Calculated results with some random noise added

We ran approximate DFT-HSE06 on a C–C defect pair (CO–CO) in orthorhombic Hf1 O2 in Pca21, No. 29 (remark: the host may rearrange around C_O–C_O(+6); C_O–C_O(+6) may not be converged; a level of C_O–C_O may be missing) and found that its binding energy (positive if they attract) (C_O(+3) + C_O(+3) → C_O–C_O(+6)) is 1.82 eV.